In0.1875Al0.125Ga0.6875Sb/Al0.25Ga0.75Sb on GaAs0.0625Sb0.9375(001) was studied in ML-HSE06+SOC (remark: this method failed a lab check), where its valence band offset of the first layer with respect to the second layer equals 0.1 eV.
Within ML-HSE06+SOC, In0.5625Al0.4375As/In0.5Ga0.5As on GaP(110) (remark: this method failed a lab check) is found to have a valence band offset of the first layer with respect to the second layer of -0.2 eV.
the CdSe/Hg₀.₄₃₇₅Cd₀.₁₈₇₅Mg₀.₃₇₅Se heterojunction, pseudomorphic on Zn₀.₆₂₅Cd₀.₃₇₅Se(001) was studied in ML-HSE06+SOC (remark: this method failed a lab check), where its valence band offset of the first layer with respect to the second layer equals 0.0 eV.
MgS0.5625Se0.3125Te0.125/GaAs0.125Sb0.875 on In0.5Al0.5As(001) was studied in ML-HSE06+SOC (remark: this method failed a lab check), where its valence band offset of the first layer with respect to the second layer equals -2.2 eV.
Within ML-HSE06+SOC, AlP/In0.4375Al0.5625As on GaSb(001) (remark: this method failed a lab check) is found to have a valence band offset of the first layer with respect to the second layer of -0.2 eV.
the MgS₀.₄₃₇₅Se₀.₄₃₇₅Te₀.₁₂₅/SiSn (12.5% Sn) heterojunction, pseudomorphic on Si₀.₂₅Ge₀.₇₅(001) was studied in ML-HSE06+SOC (remark: this method failed a lab check), where its valence band offset of the first layer with respect to the second layer equals -1.5 eV.
In0.5Ga0.5As0.3125P0.6875/In0.3125Al0.6875As0.1875P0.8125 on InP(001) was studied in ML-HSE06+SOC (remark: this method failed a lab check), where its valence band offset of the first layer with respect to the second layer equals 0.3 eV.
the Ge/AlGaAs (25% Al) heterojunction, pseudomorphic on GaAs(001) was studied in ML-HSE06+SOC (remark: this method failed a lab check), where its valence band offset of the first layer with respect to the second layer equals 0.7 eV.
In0.5625Ga0.4375As/In0.375Al0.625As0.125P0.875 on Hg0.3125Mg0.6875S(110) was studied in ML-HSE06+SOC (remark: this method failed a lab check), where its valence band offset of the first layer with respect to the second layer equals 0.8 eV.
AlAs0.1875P0.625Sb0.1875/In0.5Al0.125Ga0.375As on InP(001) was studied in ML-HSE06+SOC (remark: this method failed a lab check), where its valence band offset of the first layer with respect to the second layer equals -0.2 eV.
Within ML-HSE06+SOC, the CdZnTe (68.75% Cd)/ZnMgTe (6.25% Zn) heterojunction, pseudomorphic on CdTe(001) (remark: this method failed a lab check) is found to have a valence band offset of the first layer with respect to the second layer of 0.7 eV.
Within ML-HSE06+SOC, Al0.1875Ga0.8125Sb/In0.8125Al0.1875As on MgS0.5Te0.5(110) (remark: this method failed a lab check) is found to have a valence band offset of the first layer with respect to the second layer of 0.7 eV.
the InAs/In₀.₈₁₂₅Al₀.₁₈₇₅As₀.₆₂₅Sb₀.₃₇₅ heterojunction, pseudomorphic on GaSb(001) was studied in ML-HSE06+SOC (remark: this method failed a lab check), where its valence band offset of the first layer with respect to the second layer equals -0.3 eV.
the HgZnSe (18.75% Hg)/GaAsP (12.5% P) heterojunction, pseudomorphic on In₀.₁₂₅Al₀.₈₇₅As(001) was studied in ML-HSE06+SOC (remark: this method failed a lab check), where its valence band offset of the first layer with respect to the second layer equals -0.7 eV.
the InGaP (68.75% In)/In₀.₇₅Ga₀.₂₅As₀.₁₂₅P₀.₈₇₅ heterojunction, pseudomorphic on In₀.₉₆₂₅Ga₀.₀₃₇₅P(110) was studied in ML-HSE06+SOC (remark: this method failed a lab check), where its valence band offset of the first layer with respect to the second layer equals 0.0 eV.
Within ML-HSE06+SOC, the AlGaP (12.5% Al)/Al₀.₆₈₇₅Ga₀.₃₁₂₅As₀.₃₇₅P₀.₆₂₅ heterojunction, pseudomorphic on GaP(001) (remark: this method failed a lab check) is found to have a valence band offset of the first layer with respect to the second layer of 0.0 eV.
the Zn₀.₀₆₂₅Mg₀.₉₃₇₅S₀.₀₆₂₅Se₀.₉₃₇₅/InAlAs (6.25% In) heterojunction, pseudomorphic on InP(001) was studied in ML-HSE06+SOC (remark: this method failed a lab check), where its valence band offset of the first layer with respect to the second layer equals -1.5 eV.
Within ML-HSE06+SOC, the Zn₀.₆₂₅Cd₀.₂₅Mg₀.₁₂₅S₀.₁₂₅Se₀.₈₁₂₅Te₀.₀₆₂₅/In₀.₁₈₇₅Al₀.₂₅Ga₀.₅₆₂₅As heterojunction, pseudomorphic on InAs(110) (remark: this method failed a lab check) is found to have a valence band offset of the first layer with respect to the second layer of -0.8 eV.
Within ML-HSE06+SOC, the In₀.₁₈₇₅Al₀.₈₁₂₅As₀.₅₆₂₅P₀.₄₃₇₅/Zn₀.₃₇₅Mg₀.₆₂₅S₀.₈₇₅Se₀.₁₂₅ heterojunction, pseudomorphic on GaAs(110) (remark: this method failed a lab check) is found to have a valence band offset of the first layer with respect to the second layer of 1.6 eV.
the In₀.₅Al₀.₅As₀.₃₁₂₅Sb₀.₆₈₇₅/In₀.₁₂₅Ga₀.₈₇₅As₀.₁₈₇₅P₀.₈₁₂₅ heterojunction, pseudomorphic on In₀.₃₇₅Al₀.₆₂₅As(001) was studied in ML-HSE06+SOC (remark: this method failed a lab check), where its valence band offset of the first layer with respect to the second layer equals 0.7 eV.
the InGaAs (62.5% In)/In₀.₂₅Al₀.₂₅Ga₀.₅P heterojunction, pseudomorphic on InAs₀.₉₃₇₅Sb₀.₀₆₂₅(001) was studied in ML-HSE06+SOC (remark: this method failed a lab check), where its valence band offset of the first layer with respect to the second layer equals 0.2 eV.
the Al₀.₆₂₅Ga₀.₃₇₅As₀.₅Sb₀.₅/In₀.₈₁₂₅Al₀.₁₈₇₅As₀.₅₆₂₅P₀.₄₃₇₅ heterojunction, pseudomorphic on InP(110) was studied in ML-HSE06+SOC (remark: this method failed a lab check), where its valence band offset of the first layer with respect to the second layer equals 0.4 eV.
Within ML-HSE06+SOC, Si0.0625Ge0.875Sn0.0625/Si on Si0.75Ge0.25(001) (remark: this method failed a lab check) is found to have a valence band offset of the first layer with respect to the second layer of 1.0 eV.
Within ML-HSE06+SOC, GaAs0.75P0.25/InN on GaAs(110) (remark: this method failed a lab check) is found to have a valence band offset of the first layer with respect to the second layer of -0.2 eV.